Q: What does ML-r²SCAN+rVV10 give for zirconium iron antimonide (Zr2Fe5Sb3) (#216)?
A: The Fermi-level spin polarization magnitude is 28.7 %.

Q: What does ML-DFT (r2SCAN) give for Tb9Ni7B6Rh14 (#8) (remark: 4f moments left out)?
A: The largest local moment is 0.307 μ_B.

Task: estimate the ML-DFT (r2SCAN) result for a neutral C-site vacancy in Co2PdB2C (#139) (C-rich).
Answer: ΔE_f without atomic relaxation 0.68 eV

Q: What does ML-DFT (r2SCAN) give for Sr4Ca2Ga8B3Rh6 (#166)?
A: The ε_2 at 0.75 eV excluding the intraband (Drude) term is 42.1.

Q: What does ML-DFT (r2SCAN) give for Mo2Os2N (Amm2)?
A: The T_Debye is 512 K.

Task: estimate the ML-DFT (r2SCAN) result for SrPdIn2Sn intermetallic (#107).
Answer: product of resistivity and mean free path 16.2 ×10⁻¹⁶ Ω m²

Q: What does ML-DFT (r2SCAN) give for Re3NbMn9HfAs14 (#47)?
A: The lowest plasmon energy ħω_pl is 20.4 eV.

Q: What does ML-r²SCAN+rVV10 shifted to the HSE06 gap give for SrH6S4O16 (#2)?
A: The direct optical absorption coefficient α at λ = 589 nm is 0.0 per μm.

Q: What does ML-r²SCAN, against HSE06's band edges give for a Te interstitial defect in bismuth molybdenum oxide (Bi2MoO6) (#41)?
A: The depth of the defect's deepest level from the nearer band edge is 1.12 eV.

Task: estimate the ML-r²SCAN+U result for nickel hafnium oxide (Ni2HfO4) (#13).
Answer: estimated direct band gap 3.53 eV

Task: estimate the ML-DFT (r2SCAN) result for Ra2MgP2 (Cmc21).
Answer: ε_ion 8.2

Task: estimate the ML-r²SCAN shifted to the HSE06 gap result for lead lanthanum neptunium oxide (PbLaNpO6) (#102).
Answer: n(E ⊥ c) at 589 nm 2.25

Q: What does ML-r²SCAN+rVV10 give for magnesium mercury telluride (Mg3Hg2Te5) (#38) (at 300 K)?
A: The phonon frequency at which cumulative κ_lat reaches 50% of the total is 26.5 cm-1.

Q: What does ML-r²SCAN+rVV10 with HSE06 band edges give for Fm-3m PbF2(110) on Pm-3m Ca3BiN(110), fit 3?
A: The E_c(PbF2) - E_c(Ca3BiN) is 0.40 eV.

Q: What does ML-DFT (r2SCAN) give for YOsH6 (C2/m)?
A: The cohesive energy of the solid is 3.65 eV per atom.

Q: What does ML-DFT (r2SCAN) give for the Ba2Te2S5 (112) surface (#2) (from the bulk band edges)?
A: The E_vac − E_CBM is 3.88 eV.